A fitted model's guesses for possibly hypothetical materials (not simulated directly)

With ML-HSE06 with spin–orbit coupling, we obtain for the SiGe (Ge content 25%)/GaAs0.25P0.5Sb0.25 heterojunction, pseudomorphic on Si(001) an estimated Eg(Si0.75Ge0.25) of 0.97 eV. With ML-r2SCAN+rVV10, we obtain for ZnN4H8O2 in R3 a gravimetric heat capacity at constant volume (298 K) of 1.04 J/g·K. With ML-r2SCAN+rVV10 with HSE06 band edges, we obtain for P63mc GaN(11-20) on C2/m PaOBr3(10-1) an Ec(GaN) - Ec(PaOBr3) of 1.23 eV. With ML-DFT (r2SCAN), we obtain for Li3Nb3GaAgO11 in P1 a Froehlich coupling parameter of the electron polaron of 3.44. With ML-hybrid DFT (HSE06), we obtain for natisite-type Li2TiGeO5 a refractive index (RI) of 1.81. With ML-DFT (r2SCAN), we obtain for Y3PtRh in P21/m an inverse volume compressibility of 78 GPa. With ML-DFT (r2SCAN), we obtain for Zn2SeTe in P-4m2 (at 300 K) a lattice thermal conductivity κL of 13.0 W m-1 K-1. Calculations on Pca21 HfO2(110) on P2/c GdTaO4(001), fit 3 with ML-r2SCAN+rVV10 yield an interfacial dipole of -0.90 eV.